Surrogate-model predictions for materials that may not exist:

ML-r2SCAN+rVV10 gives the cubic Pd(110)/cubic InSb(111)A interface (remark: this method failed a lab check) a work of separation of 3.16 J m-2.

ML-r2SCAN+rVV10 gives the rhombohedral Ti2O3(0001)/trigonal HfS2(0001) interface (remark: this method failed a lab check) a work of separation of 1.27 J m-2.

ML-r2SCAN+rVV10 predicts that P63/mmc MnBi(10-10) on P42/mnm MoO2(101) (remark: this method failed a lab check) has a work of separation of 1.04 J m-2.

ML-r2SCAN+rVV10 gives the rhombohedral LiPb(01-12)/tetragonal Rb2HgO2(001) interface (remark: this method failed a lab check) a work of separation of 0.26 J m-2.